Machine-learning estimates, not calculations

Task: estimate the estimated r²SCAN+rVV10 result for GeSe(100) [Pnma] covered by VB₂(10-11) [P6/mmm] (remark: this method failed a lab check: work of separation).
Answer: work of interfacial separation 0.88 J m⁻²

Task: estimate the estimated r²SCAN+rVV10 result for OsSi(110) [P2₁3] covered by PtAl(110) [P2₁3] (remark: this method failed a lab check: work of separation).
Answer: work of interfacial separation 4.57 J m⁻²

Q: What does estimated r²SCAN+rVV10 give for CuZn(110) on RuB2(210) (ruthenium diboride structure) (remark: this method has passed no lab check, and failed one on pairs that react)?
A: The work of separation (WoS) is 2.94 J m⁻².

Task: estimate the estimated r²SCAN+rVV10 result for NaBr(110) [Fm-3m] covered by BaSnO₃(100) [Pm-3m].
Answer: work of interfacial separation 0.88 J m⁻²

Q: What does estimated r²SCAN+rVV10 give for Ca₂AsI(10-14) [R-3m] covered by ThGe(100) [Fm-3m] (remark: this method failed a lab check: work of separation)?
A: The work of interfacial separation is 1.31 J m⁻².

Task: estimate the estimated r²SCAN+rVV10 result for P-62m CaAgAs(10-10) on Cmc21 Ag2GeS3(100).
Answer: work of interfacial separation 1.04 J m⁻²

Q: What does estimated r²SCAN+rVV10 give for Sn(100)/N-terminated Ti₃AlN(111) (remark: this method has passed no lab check, and failed one on pairs that react)?
A: The work of separation (WoS) is 1.55 J m⁻².

Task: estimate the estimated r²SCAN+rVV10 result for Co(10-11) [P6₃/mmc] covered by W(100) [Pm-3n].
Answer: work of interfacial separation 5.03 J m⁻²